Machine-learning estimates, not calculations

- bulk 2H-WS2, +1 state of As on interstitial sites: ML-predicted r2SCAN hopping barrier for long-range diffusion 0.83 eV
- GaAs (F-43m), Cd migration by the vacancy mechanism, zinc-blende, on Ga's site, paired with a vacancy of Ga, charge -4: surrogate r2SCAN migration barrier 2.03 eV
- SiO2, +3 state of the Lu interstitial, α-quartz: ML-estimated r2SCAN activation energy for migration 0.71 eV
- La2O3 (P-3m1), As on the O site paired with a O vacancy in the +1 charge state, hexagonal: ML-predicted r2SCAN long-range migration barrier 1.73 eV
- GaSb (F-43m), migration of interstitial S, zinc-blende, charge 0: ML-estimated HSE06 migration energy 0.91 eV
- β-Ga2O3, Nb atom at an interstitial site [+2]: estimated r2SCAN hopping barrier for long-range diffusion 1.16 eV
- CdTe (F-43m), nitrogen migration by the interstitial mechanism, zinc-blende, charge 0: ML-predicted r2SCAN energy barrier for diffusion (excluding formation) 0.85 eV
- ZnO (P63mc), mobile interstitial Sr carrying total charge +2, wurtzite: surrogate HSE06 long-range migration barrier 0.66 eV
- InP (F-43m), diffusing Au interstitials [+1], zinc-blende: ML-r2SCAN migration barrier 0.63 eV
- YOF (R-3m), Li migration by the vacancy mechanism, rhombohedral, on Y's site, paired with a vacancy of Y, charge -5: ML-predicted HSE06 migration enthalpy 2.31 eV
- HfO2 (Pca21), Ti in interstitial configuration carrying total charge 0, polar orthorhombic: ML-estimated r2SCAN migration barrier 2.21 eV
- GeO2 (P3121), Se_int, q = 0, α-quartz: ML-predicted r2SCAN long-range migration barrier 1.01 eV
- Al2O3 (C2/m), As substituting O and migrating via a O vacancy with charge +3, θ-phase: ML-r2SCAN rate-limiting migration barrier 2.53 eV
- YF3 (Pnma), Cr interstitial carrying total charge +2, orthorhombic: ML-HSE06 migration barrier 1.58 eV
- zinc-blende ZnTe, As_Te + V_Te complex [-1]: ML-HSE06 migration barrier 2.05 eV
- Y2O3, vacancy-assisted Cl on O sites (with V_O) with charge +1, bixbyite: estimated HSE06 diffusion barrier 2.81 eV
- SiC, 0 state of O on Si moving with a neighbouring V_Si, 3C: ML-predicted r2SCAN migration barrier 6.41 eV
- zinc-blende ZnSe, Hf(i)(0): ML-predicted HSE06 kinetic barrier to long-range diffusion 1.25 eV
- GaP, Ge interstitial [+2], zinc-blende: ML-estimated r2SCAN migration barrier 1.36 eV
- ZrO2 (P21/c), Co_int in the +2 charge state, monoclinic: ML-predicted r2SCAN migration enthalpy 3.16 eV
- Cu2O (Pn-3m), interstitial Mn atom carrying total charge +3, cuprite: ML-estimated r2SCAN kinetic barrier to long-range diffusion 0.65 eV
- zircon-type ZrSiO$_4$ (I4$_1$/amd), vanadium diffusing interstitially, q = 0: surrogate DFT (r2SCAN) migration barrier 0.8 eV
- SnO2 (P42/mnm), +2 state of interstitially diffusing C, rutile: ML-estimated HSE06 hopping barrier for long-range diffusion 1.24 eV
- AlN (P63mc), Ta interstitial with charge +1, wurtzite: ML-predicted r2SCAN migration barrier 1.77 eV